Machine-learning estimates, not calculations

estimated HSE06 predicts that a defect pair of the Hf vacancy and N replacing O in baddeleyite-type hafnium dioxide has a pairing energy (N_{O}^• + V_{Hf}^× -> (N_{O}-V_{Hf})^•, energy cost of separating the pair) of 5.13 eV.
ML-predicted r2SCAN gives migration of the Ru interstitial in 3C-carborundum (neutral) a migration barrier of 2.66 eV.
ML-predicted HSE06 predicts that a defect pair of Sn replacing Zr and La replacing Zr in monoclinic zirconium oxide has a pairing energy (neutral defects, energy cost of separating the pair) of 0.43 eV.
ML-predicted HSE06 gives Lu on Ga's site next to Ti on Ga's site in wurtzite GaN in P63mc (remark: shallow levels aren't counted) a (+/0) CTL above the VBM of 2.86 eV.
estimated HSE06 predicts that a defect pair of Mn in an interstitial position and C in an interstitial position in diamond cubic elemental silicon has a pairing energy (p-type limit, EF = Ev, energy cost of separating the pair) of 1.4 eV.
ML-estimated HSE06 predicts that a defect pair of Fe in an interstitial position and Ti replacing Al in theta-aluminium oxide (remark: shallow levels aren't counted) has a (4+/3+) CTL above the VBM of 0.25 eV.